Surrogate-model predictions

I4/mcm Zr2Ni(110) on C2/m Sc2Si2O7(110) | ML-r2SCAN+rVV10 (remark: this method failed a lab check: work of separation) | work of separation: 1.77 J/m²
tetragonal NbAs(103)/tetragonal TiAl3(112) stack | ML-r2SCAN+rVV10 | work of separation: 2.49 J/m²
hexagonal HfB2(10-11)/tetragonal InGaSb2(112) [zincblende (110)] stack | ML-r2SCAN+rVV10 (remark: this method failed a lab check: work of separation) | work of separation: 1.65 J/m²
rhombohedral SbI3(01-12)/rhombohedral Al2O3(01-12) stack | ML-r2SCAN+rVV10 | work of separation: 0.39 J/m²
vacancy-ordered double perovskite Cs2ZrCl6(100)/corundum-type Cr2O3(01-12) stack | ML-r2SCAN+rVV10 | work of separation: 0.3 J/m²
anti-K2NiF4-type Ca4Bi2O(001)/trigonal AgScSe2(10-10) stack | ML-r2SCAN+rVV10 | work of separation: 0.54 J/m²
cubic YSe(100)/cubic ScPt3(100) stack | ML-r2SCAN+rVV10 | work of separation: 3.28 J/m²
monoclinic Pt6Si5(001)/monoclinic NbSb2(10-1) stack | ML-r2SCAN+rVV10 | work of separation: 1.86 J/m²
tetragonal BaNb7O9(001)/orthorhombic SrSi6N8(100) stack | ML-r2SCAN+rVV10 (remark: this method failed a lab check: work of separation) | work of separation: 1.07 J/m²
P63mc CuI(10-10) on P4/ncc Sr3SiO5(101) | ML-r2SCAN+rVV10 | work of separation: 0.75 J/m²
face-centered cubic Au(111)/monoclinic HfZrO4(001) [ferroelectric hafnia (100)] stack | ML-r2SCAN+rVV10 (remark: this method failed a lab check: work of separation) | work of separation: 0.77 J/m²
cubic V3Sn(110)/body-centered cubic W(110) stack | ML-r2SCAN+rVV10 | work of separation: 6.19 J/m²
Ibam SiSe2(010) on Fm-3m ThO2(110) | ML-r2SCAN+rVV10 | work of separation: 0.43 J/m²
tetragonal Hf2Si(101)/B2 TbZn(110) stack | ML-r2SCAN+rVV10 | work of separation: 2.75 J/m²
P42/nmc ZrO2(101) on Pnnm FeSe2(010) | ML-r2SCAN+rVV10 | work of separation: 0.49 J/m²
NbB(010)–Pd(111) interface | ML-r2SCAN+rVV10 (remark: this method has passed no lab check, and failed one on pairs that react) | work of separation: 4.94 J/m²
cubic RbCl(110)/trigonal SrMg2N2(0001) stack | ML-r2SCAN+rVV10 | work of separation: 0.27 J/m²
cubic Ir(110)/tetragonal Ti5Si4(101) stack | ML-r2SCAN+rVV10 | work of separation: 5.76 J/m²
Mo2C(101)–Sb(0001) interface | ML-r2SCAN+rVV10 (remark: this method has passed no lab check, and failed one on pairs that react) | work of separation: 1.99 J/m²
rhombohedral YOF(0001)/orthorhombic SrZnO2(001) stack | ML-r2SCAN+rVV10 | work of separation: 1.51 J/m²
orthorhombic BaZnOS(010)/3R-CuCrO2(1-102) stack | ML-r2SCAN+rVV10 | work of separation: 1.18 J/m²
CrSi2-type TaGe2(0001)/tetragonal Mo3B2(110) stack | ML-r2SCAN+rVV10 | work of separation: 4.21 J/m²
orthorhombic GdAlO3(110)/high-temperature hexagonal BaAl2O4(0001) stack | ML-r2SCAN+rVV10 | work of separation: 2.53 J/m²
orthorhombic perovskite BaPbO3(121)/B3 AlSb(110) stack | ML-r2SCAN+rVV10 | work of separation: 2.74 J/m²